# A fitted model's guesses for materials that may not exist (not simulated directly)

At the ML-r²SCAN level, Rh3Si in Pm-3m shows a plasma frequency ω_p of 5.11 eV.